Throughout this document, values are a machine-learned model's estimates of what the named functional would produce, not calculations or measurements. Some random noise has been added.

Within the ML-DFT (r2SCAN) approximation, the film-substrate work of separation (including relaxation, with the impurity remaining on the surface where it is more stable) for Rh(001) deposited over oxygen at a coverage of 0.60 ML on ZnGa<sub>2</sub>O<sub>4</sub>(001) (remark: not checked against measurements) takes the value 0.24 J/m².
Q: What is the ML-hybrid DFT (HSE06) complex binding energy for neutral pair from neutral constituents (> 0 is attractive) for a Cr interstitial defect adjacent to a S interstitial defect in anatase TiO2 (#141)? A: about 2.74 eV.
For a substitutional phosphorus atom at the interface between RhSn (relaxed from COD 1538742) and Si(111) (remark: an idealized interface), we find the ML-DFT (r2SCAN) segregation energy to be -0.80 eV.
Within the ML-DFT (r2SCAN) approximation, the work of adhesion (energy per area to part the interface into relaxed surfaces, leaving the impurity where the energy is lower) for the Cr(110)/VN(110) junction incorporating 0.08 ML of sulfur (remark: not checked against measurements) takes the value 3.5 J/m².
Applied to N on O's site next to interstitial Ti in cubic Sc2O3 (Ia-3), ML-hybrid DFT (HSE06) gives the binding energy for neutral defects (positive means attraction) as about 4.6 eV.
Within the ML-hybrid DFT (HSE06) approximation, the binding energy (positive if they attract) (between neutral defects) for the H-Co pair (H(i)–Co(Ge)) in zinc-blende SiGe (alloy in an ordered configuration) takes the value 2.5 eV.
The entry for the (Li_{N} + F_{i}) complex in sinoite (disilicon dinitride oxide) records the ML-hybrid DFT (HSE06) binding energy (positive if they attract) (between neutral defects) as 2.66 eV.
Using ML-DFT (r2SCAN), we find that the energy of segregation (dopant at the optimal interface site minus dopant in the semiconductor) for YH<sub>2</sub> on Si(001) with the W_i defect at the interface (remark: an idealized interface) is -2.3 eV.
The ML-hybrid DFT (HSE06) data give the binding energy (positive if they attract) (between neutral defects) for the C_Zn–Bi_S complex in zincblende zinc sulphide (F-43m) as 3.7 eV.
For Cu<sub>3</sub>Au(111)/tetragonal zirconia-type ZrO<sub>2</sub>(101) with chlorine at a coverage of 1/3 ML between film and substrate (remark: not checked against measurements), the impurity-modified work of separation at the ML-DFT (r2SCAN) level of theory is 0.2 J/m².
Result for the Au(001)/ScB<sub>2</sub>(10-11) boundary decorated with 5.7e14 atoms/cm² of fluorine (remark: this method has passed no lab check, and failed one on pairs that react), ML-r²SCAN+rVV10 level, relaxed separation work (lower of the values for leaving the impurity on the film or on the substrate): 0.99 J/m².
Checked the ML-DFT (r2SCAN) best-site segregation energy (interface minus semiconductor interior) for the antimony-on-Si substitution where PtIn<sub>2</sub> meets Si(001) (remark: an idealized interface) and got about -1.01 eV.
The ML-DFT (r2SCAN) data give the segregation energy for an interstitial gold atom at the interface of WSi<sub>2</sub> on Ge(110) (remark: an idealized interface) as -2.8 eV.
Based on ML-hybrid DFT (HSE06), the binding energy of the complex (isolated defects minus complex) for neutral pair from neutral constituents for substitutional bromine on the germanium site paired with interstitial cobalt in zinc blende SiGe (atomically ordered alloy) is estimated at 2.03 eV.
